Estimates for ideal, clean interfaces

According to ML-predicted r2SCAN+rVV10, B1 ErAs(100) covered by orthorhombic Fe3Al2Si4(021) has a work of separation of 1.78 J/m².
At the ML-predicted r2SCAN+rVV10 level, P4/nmm CuMnAs(100) on P-3m1 SrZn2As2(0001) (remark: this method failed a lab check: work of separation) shows a work of separation of 1.35 J/m².
According to ML-predicted r2SCAN+rVV10, cubic Xe(111) covered by hexagonal LaGa2(0001) (remark: this method failed a lab check: work of separation) has a work of separation of 0.25 J/m².
According to ML-predicted r2SCAN+rVV10, Pm-3m RuAl(100) on Fd-3m LaMg2(100) has a work of separation of 3.8 J/m².
At the ML-predicted r2SCAN+rVV10 level, rhombohedral HgIn(11-20) covered by cubic FeCo(110) shows a work of separation of 2.31 J/m².
According to ML-predicted r2SCAN+rVV10, orthorhombic SrN6(011) covered by cubic CoCr2O4(110) has a work of separation of 1.19 J/m².
According to ML-predicted r2SCAN+rVV10, orthorhombic Sb2Se3(101) covered by cubic ZrIr3(110) (remark: this method failed a lab check: work of separation) has a work of separation of 2.87 J/m².
At the ML-predicted r2SCAN+rVV10 level, orthorhombic YAlO3(110) covered by trigonal NiTe2(0001) (remark: this method failed a lab check: work of separation) shows a work of separation of 0.42 J/m².
According to ML-predicted r2SCAN+rVV10, I4/m Ti5Se4(110) on Im-3m Na(110) has a work of separation of 0.67 J/m².
According to ML-predicted r2SCAN+rVV10, Pnnm CrB4(101) on Pca21 CoAsS(010) (remark: this method failed a lab check: work of separation) has a work of separation of 2.01 J/m².
At the ML-predicted r2SCAN+rVV10 level, Pm-3n Nb3Te(111) on C2/m TaTe2(20-1) shows a work of separation of 2 J/m².
According to ML-predicted r2SCAN+rVV10, R-3m B6As(10-11) on I4/mmm Sr2ZnN2(110) has a work of separation of 1.68 J/m².
At the ML-predicted r2SCAN+rVV10 level, cubic PdCu3(100) covered by hexagonal Ru(10-11) shows a work of separation of 4.33 J/m².
According to ML-predicted r2SCAN+rVV10, I4/m Ti5Te4(110) on Cmcm ZrSi(010) has a work of separation of 1.08 J/m².
At the ML-predicted r2SCAN+rVV10 level, B1 MgO(100) covered by tetragonal MgSiAs2(110) shows a work of separation of 0.34 J/m².
According to ML-predicted r2SCAN+rVV10, L12 ScRh3(111) covered by hexagonal TaS2(0001) has a work of separation of 2.61 J/m².
According to ML-predicted r2SCAN+rVV10, P-6m2 NbN(10-10) on P-3m1 PtTe2(0001) has a work of separation of 0.45 J/m².
According to ML-predicted r2SCAN+rVV10, cubic RbBr(100) covered by L12 ScRh3(100) (remark: this method failed a lab check: work of separation) has a work of separation of 0.54 J/m².
At the ML-predicted r2SCAN+rVV10 level, Fm-3m Ni(100) on P42/mnm CoGa3(100) shows a work of separation of 3.75 J/m².
At the ML-predicted r2SCAN+rVV10 level, face-centered cubic Rh(111) covered by tetragonal TaP(103) shows a work of separation of 4.3 J/m².
According to ML-predicted r2SCAN+rVV10, Fm-3m Al(100) on P6/mmm SrPd5(10-10) has a work of separation of 4.09 J/m².
At the ML-predicted r2SCAN+rVV10 level, rhombohedral La4Ti3O12(0001) covered by hexagonal PdTe(0001) (remark: this method failed a lab check: work of separation) shows a work of separation of 0.79 J/m².
According to ML-predicted r2SCAN+rVV10, Fm-3m LuS(100) on Fm-3m ThGe(100) has a work of separation of 1.3 J/m².
At the ML-predicted r2SCAN+rVV10 level, tetragonal Zr5Te4(100) covered by orthorhombic RuB2(110) shows a work of separation of 1.59 J/m².